Predictions of a model fitted to DFT for materials that may not exist (not first-principles results).

ML-r2SCAN+rVV10 shifted to the HSE06 gap run on USr₂K₂O₆ (C2/m) finished: Δn at 589 nm = 0.099
ML-r2SCAN shifted to the HSE06 gap run on Pd₈Hg₇BaF₄₈ (P1̄) finished: Δn at 589 nm = 0.039
ML-r2SCAN+rVV10 shifted to the HSE06 gap run on As₂PoSe₂ (Cmce) finished: Δn at 589 nm = 1.42
ML-r2SCAN shifted to the HSE06 gap run on CaCN₂ (Pnma) finished: Δn at 589 nm = 0.53
ML-r2SCAN+rVV10 shifted to the HSE06 gap run on BaAgRbBr₄ (P2₁/m) finished: Δn at 589 nm = 0.043
an ML model of an independent-particle absorption spectrum (r2SCAN, shifted to HSE06's gap) run on VTi₇LuSr₁₄O₃₂ (P1) finished: Δn at 589 nm = 0.030
ML-r2SCAN shifted to the HSE06 gap + spin-orbit coupling run on RbCsUS4 (Cmcm) finished: Δn at 589 nm = 0.48
ML-r2SCAN+rVV10 shifted to the HSE06 gap run on Al₂CdSe₂S₂ (Cccm) finished: Δn at 589 nm = 0.073
ML-r2SCAN shifted to the HSE06 gap run on AgHRhF₈ (C2/c) finished: Δn at 589 nm = 1.23
ML-r2SCAN shifted to the HSE06 gap run on K3SrY3GeH15 (P-1) finished: Δn at 589 nm = 0.47
ML-r2SCAN+U shifted to the HSE06 gap run on Ni₄Cu₃Cr₂LiO₁₄ (P6₃/m) finished: Δn at 589 nm = 0.50
ML-r2SCAN shifted to the HSE06 gap run on KGaF4 (Pnma) finished: Δn at 589 nm = 0.0086
ML-r2SCAN shifted to the HSE06 gap run on YDyF₆ (P321) finished: Δn at 589 nm = 0.0131
ML-r2SCAN shifted to the HSE06 gap run on Cr₄AgNa₃O₁₄ (C2/c) finished: Δn at 589 nm = 0.178
an ML model of an independent-particle absorption spectrum (r2SCAN+rVV10, shifted to HSE06's gap) run on CaCO₃·H₂O (Cmcm) finished: Δn at 589 nm = 0.156
ML-r2SCAN shifted to the HSE06 gap run on KNdS₂O₈ (P1̄) finished: Δn at 589 nm = 0.036
ML-r2SCAN shifted to the HSE06 gap run on NbZrGaO₆ (R3̄m) finished: Δn at 589 nm = 0.102
ML-r2SCAN+rVV10 shifted to the HSE06 gap run on CuK₂NaS₂ (Pnnm) finished: Δn at 589 nm = 0.156
ML-r2SCAN shifted to the HSE06 gap + spin-orbit coupling run on Bi₂MgK₄ (C222₁) finished: Δn at 589 nm = 0.41
ML-r2SCAN+rVV10 shifted to the HSE06 gap run on BaGeO₆S (P2₁) finished: Δn at 589 nm = 0.0251
ML-r2SCAN+rVV10 shifted to the HSE06 gap run on In₂TlK₃I₆ (C2/m) finished: Δn at 589 nm = 0.0164
ML-r2SCAN shifted to the HSE06 gap run on ZrSbO4 (P2/c) finished: Δn at 589 nm = 0.187
ML-r2SCAN+rVV10 shifted to the HSE06 gap run on CsYSeS (P63mc) finished: Δn at 589 nm = 0.077
ML-r2SCAN+U shifted to the HSE06 gap run on CoFeBr4 (Iba2) finished: Δn at 589 nm = 0.077
ML-r2SCAN+rVV10 shifted to the HSE06 gap run on TaTl₃Se₂S₂ (Fmm2) finished: Δn at 589 nm = 0.039
ML-r2SCAN+rVV10 shifted to the HSE06 gap run on C₂₈H₂₈CrN₂O₆ (P1̄) finished: Δn at 589 nm = 0.27
ML-r2SCAN shifted to the HSE06 gap + spin-orbit coupling run on Ti₂PaYO₈ (I4̄m2) finished: Δn at 589 nm = 0.104
ML-r2SCAN+U shifted to the HSE06 gap run on Ba3U2RuO9 (P-3m1) finished: Δn at 589 nm = 0.156
ML-r2SCAN shifted to the HSE06 gap run on Rb₂NiN₂O₄Cl₂ (P1̄) finished: Δn at 589 nm = 0.141
ML-r2SCAN+rVV10 shifted to the HSE06 gap run on B₁₄H₈I₂N₄ (P2₁/c) finished: Δn at 589 nm = 0.186
ML-r2SCAN shifted to the HSE06 gap run on TiCu₃CsS₄ (Cmme) finished: Δn at 589 nm = 0.194
ML-r2SCAN+rVV10 shifted to the HSE06 gap run on Au₄Rb₂S₇ (P1̄) finished: Δn at 589 nm = 1.00